# Output of a DFT surrogate for known or invented materials (not calculations)

We ran ML-r2SCAN+rVV10 shifted to the HSE06 gap on Tl2HgSnBr6 (R-3) and found that its n(E ⊥ c) at 589 nm is 2.57.
We ran ML-r2SCAN meta-GGA on La2PtSi3Ga4 (P-4m2) and found that its longitudinal sound velocity vL is 4.45 km s⁻¹.
We ran ML-r2SCAN meta-GGA on a neutral N monovacancy in Ba₂TaN₃ (C2/c) and found that its total magnetic moment difference (cell with one vacancy minus perfect cell) is 1.005 Bohr magnetons.
When a Ta (110) coating on Zr-terminated ZrB₂ (0001) is calculated with ML-r2SCAN+rVV10 (remark: this method failed a lab check), the work of adhesion (lesser of the work of separation and twice the metal surface energy) is 4.59 J/m2.
We ran ML-r2SCAN meta-GGA on NdIn₃S₆ (P2₁/m) and found that its phonon free energy Fph(200 K) is 10.9 meV per atom.
We ran ML-r2SCAN+U shifted to the HSE06 gap on K6Mn3Fe12P9O44 (C2/c) and found that its long-wavelength refractive index is 1.77.
When K₃Ba₂NaAg₄Sb₃As (R3̄m) is calculated with ML-r2SCAN+rVV10 shifted to the HSE06 gap, the birefringence Δn at long wavelengths is 0.42.
We ran ML-r2SCAN + spin-orbit coupling on RbLi₂Zn₂F₇ (P4̄m2) and found that its spin-splitting energy ΔE (VB) is 0.02 meV.